Neural-network predictions for materials that may not exist (not first-principles results)

We ran ML-DFT-r2SCAN on BaZnGa6(111) (P4/mmm) and found that its γ_surf is 0.80 J m⁻².